Estimated by a model fitted to DFT

1. Ba (110)/NaCl (001): ML-estimated r2SCAN+rVV10 (remark: this method failed a lab check: a work of adhesion's change between two substrates) work of separation 0.27 J/m²
2. Pm-3m VRh3(110) on P63/mmc NiSb(10-11): ML-estimated r2SCAN+rVV10 work of separation 3.85 J/m²
3. SrCuAs (10-10)/Ag2BaS2 (10-11) interface: ML-estimated r2SCAN+rVV10 work of separation 0.99 J/m²
4. Ir (110)/Ca3WO6 (10-1) interface: ML-estimated r2SCAN+rVV10 (remark: this method failed a lab check: work of separation) work of separation 1.87 J/m²